# Values estimated by a neural network for real and hypothetical materials (not calculations)

* single-layer WS$_2$ in contact with Os (10$\bar{1}$0): ML-r2SCAN+rVV10 unrelaxed interfacial cleavage energy 1.6 J/m²
* CuAlGeS$_4$ (I$\bar{4}$), indium substitutional on germanium: ML-HSE (remark: further charges may be stable) E(−1/0) - E$_{VBM}$ 0.5 eV
* (1 0 0)-oriented CrPd$_5$Ag$_4$ surface (P$\bar{1}$): ML-r²SCAN WF 4.6 eV
* NaSbO$_3$/Ba$_{0.5}$Ca$_{0.5}$TiO$_3$ heterojunction, strained to SrGeO$_3$ (001): an ML model of a dielectric-dependent hybrid+SOC (remark: this method failed a lab check) VBO (first layer − the second layer) -1.2 eV
* non-crystalline Sb$_8$Te$_{92}$ (at.%): ML-r2SCAN+rVV10 (remark: a learned potential made the glass) Young's modulus E 20 GPa
* Ba$_2$AlF$_7$ (C2/c): ML-r²SCAN (remark: without LO-TO splitting) maximum zone-center phonon frequency (no LO-TO splitting) 687 cm^-1
* monolayer MoS2 on Re(0001): ML-r2SCAN+rVV10 unrelaxed interfacial cleavage energy 1.6 J/m²
* NaAlCr$_4$Te$_8$ (F$\bar{4}$3m), neutral chromium vacancy, under chromium-rich conditions: ML-r2SCAN+rVV10 formation energy 2.4 eV
* C$_{10}$H$_{13}$BiCl$_2$O$_2$ (C2): ML-HSE predicted E$_g$ 4.5 eV
* double-layer MgHfBr$_6$: ML-r2SCAN+rVV10 (remark: this method failed a lab check) work of separation 0.20 J/m²
* Y$_3$RuGe (Pm): ML-r²SCAN plasma frequency ω$_p$ 1.9 eV
* DyCuO3 (Pnma): ML-r2SCAN+U (remark: without LO-TO splitting) maximum zone-center phonon frequency (no LO-TO splitting) 642 cm^-1